Machine-learning estimates, not calculations

{"formula": "monoclinic HfO2", "sg": "P2_1/c", "case": "Nb-Si pair (Nb_{Hf}–Si_{O})", "xc": "ML-HSE06", "complex binding energy (Nb_{Hf}^{•} + Si_{O}^{••} -> (Nb_{Hf}–Si_{O})^{•••}, positive if bound) [eV]": 0.51}
{"formula": "4H-SiC", "case": "Ge-Sc pair (Ge_{C}–Sc_{Si})", "xc": "ML-predicted HSE06", "complex binding energy (Ge_{C}^{•} + Sc_{Si}^{×} + h⁺ -> (Ge_{C}–Sc_{Si})^{••}, positive if bound) [eV]": 1.18}